These calculated values have been blurred a little, so none is exact.

As for Al- or Ga-site Cd at the AlAs-on-GaAs(001) interface (0.78×10¹⁴ atoms/cm²), the segregation energy from bulk GaAs with approximate DFT (r2SCAN) comes out at about 0.00 eV.
The relative energy E_rel at the indium site in the 1st atomic plane of InP (main interface site taken as zero) obtained with approximate hybrid DFT (HSE06) for Al- or In-site Zn at the In0.5Al0.5As-on-InP(001) interface (1.43×10¹⁴ atoms/cm²) is 0.11 eV.
Our approximate r2SCAN+rVV10 with HSE06 band edges estimate of the valence-band offset (In2Se3-oct minus ZrNBr) for a bilayer with ZrNBr on top of In2Se3-oct (remark: this method failed a lab check: barrier for holes) is -0.19 eV.
The value we adopt for the approximate DFT (r2SCAN) segregation energy from bulk Ge of zinc replacing germanium or silicon at the interface between the Ge layer and the Si0.25Ge0.75(001) substrate (1.59×10¹⁴ atoms/cm²) (remark: the alloy is an ordered stand-in) is about 0.02 eV.
The value we adopt for the approximate hybrid DFT (HSE06) E_b for neutral defects (> 0 is attractive) of an oxygen divacancy in rutile stannic oxide (P42/mnm) is about 1.14 eV.
For a film of crystalline Ta3Pt on amorphous HfSiO4, with 4.5 O/nm² at the interface (remark: a learned potential made the glass), we find the approximate DFT (r2SCAN) work of separation W_sep without relaxation to be about 1.5 J m⁻².
Approximate hybrid DFT (HSE06) puts the (3+/2+) charge transition level above the VBM for a defect pair of Ge incorporated on the Y sublattice and interstitial O in cubic yttria (Ia-3) (remark: the host may rearrange around Ge_Y–O_i(+3)) at about 0.8 eV.
The approximate hybrid DFT (HSE06) prediction for the E_b for Al(Si)× + C(i)•• + h⁺ -> (Al(Si)–C(i))••• (> 0 is attractive) of a defect pair of Al incorporated on the Si sublattice and interstitial C in 4H-silicon carbide is about 1.39 eV.
The partition energy in Al0.5Ga0.5As relative to GaAs that approximate hybrid DFT (HSE06) assigns to Al- or Ga-site Si at the Al0.5Ga0.5As-on-GaAs(001) interface (1.56×10¹⁴ atoms/cm²) is 0.1 eV.
[approximate hybrid DFT (HSE06)] The E_b for C(O)× + Zr(Al)• -> (C(O)–Zr(Al))• (> 0 is attractive) for C on O's site next to Zr on Al's site in α-Al2O3 (R-3c) is 0.3 eV.
